Wherever a method is named below, the value is a machine-learned estimate of what it would give, not a calculation or measurement. Some random noise has been added.

Surrogate DFT (r2SCAN) | the niobium interstitial at the buried interface of Pd3B-covered Si(001) (remark: an idealized interface) | energy of segregation (dopant at the optimal interface site minus dopant in the semiconductor) | -2.5 eV
For Ge-site Bi paired with Ge-site La (Bi_Ge–La_Ge) in zinc blende Si0.5Ge0.5 (chemically ordered alloy), the association energy (neutral defects, > 0 is attractive) expected from surrogate hybrid DFT (HSE06) is 1.45 eV.
This section concerns selenium on a host lattice site sitting between the HfRu film and the Si(110) surface (remark: an idealized interface), whose dopant segregation energy in surrogate DFT (r2SCAN) is -1.5 eV.
Surrogate DFT (r2SCAN) puts the minimum segregation energy (interface minus semiconductor interior, at the most favourable site) for interstitial aluminum located at the Ge(001)/Hf (hcp) boundary (remark: an idealized interface) at about -3.4 eV.
Estimated segregation energy (energy change on moving the dopant from inside the semiconductor to its most stable interface site) for the gold interstitial at the interface that Si(110) forms with Ti3Cu4 (remark: an idealized interface) (surrogate DFT (r2SCAN)): -3.5 eV.
We consider substitutional W on the Al site paired with substitutional C on the La site (WAl–CLa) in rhombohedral LAO (No. 167), for which the surrogate hybrid DFT (HSE06) binding energy (positive if they attract) (between neutral defects) is 1.79 eV.
With surrogate hybrid DFT (HSE06), the total cluster binding energy for a cluster of one Ga and one S substituted next to a vacancy in Si-I (remark: all defects neutral) is 4.2 eV.
The binding energy E_b (positive means attraction) for neutral pair from neutral constituents that surrogate hybrid DFT (HSE06) assigns to O on S's site next to Si on W's site in 2H-WS2 (P63/mmc) is about 0.04 eV.
The incremental binding energy (separate cluster and interstitial minus the combined complex, all neutral) obtained with surrogate hybrid DFT (HSE06) for an extra tungsten atom between lattice sites bound to the PV complex in diamond-cubic germanium (Fd-3m, #227) is about 3.6 eV.
The surrogate r2SCAN+rVV10 result for the relaxed adhesion energy (work per area to split the interface, minimized over which surface keeps the impurity) of Cd(0001) on matlockite-structured LaOBr(001) with 3.5e14 carbon atoms per square centimetre where the two meet (remark: this method failed a lab check: a work of adhesion's change between two substrates) is 0.3 J m-2.
For diamond-cubic Ge (Fd-3m) containing zinc at an interstitial site attached to the Ga2V complex, the incremental binding energy (separate cluster and interstitial minus the combined complex, all neutral) expected from surrogate hybrid DFT (HSE06) is 3.79 eV.
Within surrogate DFT (r2SCAN), the energy of segregation (dopant at the optimal interface site minus dopant in the semiconductor) for an interstitial cobalt atom at the Si(110) face beneath a layer of YPt2 (remark: an idealized interface) comes to -1.8 eV.
Next is one carbon atom in an interstitial position where TaCr2 meets Si(111) (remark: an idealized interface), where surrogate DFT (r2SCAN) puts the segregation energy (final minus initial energy as the dopant leaves the semiconductor interior for the best interface site) at -2.5 eV.
The predicted minimum segregation energy (interface minus semiconductor interior, at the most favourable site) for the carbon-on-Ge substitution at the interface of Ge(001) with an overlayer of NiAs (remark: an idealized interface), using surrogate DFT (r2SCAN), is -0.92 eV.
